Estimates, from a fitted model

For each compound: ML-estimated band gap energy [eV]; ML-estimated volume per atom [Å³]
BaMn2Bi0.4Sb1.6 0.28 28
BInP2 1.8 17.6
Y0.06Bi0.94OI 1.8 25
LiNb0.6Ta0.4O3 4.0 10.5
KAlV4O12 [C2/m] 2.4 14.4
CsSn0.06Ge0.94Br3 2.4 36
Te0.9S0.1 0.54 32
Cs3La2SbO6 3.6 22
Rb3Ga3Ge7S20 3.2 25
K3La0.01Y0.99P2O8 7.6 14.7
CsYZnS3 3.3 27
Cs2SnTe3 1.4 46
DyYbO3 4.4 13.6
MoSe0.15S1.85 1.8 17.9
Li0.3Zn0.8Ge1.2Ga0.7N3 [P6_3mc] 3.1 11.5
Cs3Bi1.3Sb0.7Br9 2.4 38
In0.64Si0.36CuSe2 1.5 23
CaZn2Sb0.12As1.88 1.0 21
Ho0.1Ca1.9Sn 0.73 32
HfTi2Cu2Te5 0.19 24
HgGdGaSe2S2 2.4 25
Mg0.76Mn0.24SiN2 4.4 11.1
Gd2ZnSe2S6O 2.2 22
LaAl3B4O12 7.3 9.3
Tm0.01Na0.99C 4.0 18.1
InP0.11Sb0.89 0.20 33
PbSe0.81S0.19 0.23 28
NiO0.97F0.03 [R-3m] 3.8 9.2
In1.7Ga0.3HgSe4 1.5 28
CdSb2Se2S2 1.4 26
LaH7PdRu2 1.6 9.6
Ni(BiO2)2 2.5 14.7